Learned estimates of DFT results for real and hypothetical materials:

Calculations on Co10SnGe2O16 [P-3m1] with ML-r²SCAN and HSE06 yield an electronic dielectric constant of 4.24.
Calculations on MnVPb6O12 [Cmc21] with ML-HSE06, on the structure from r²SCAN yield an electronic dielectric constant of 4.93.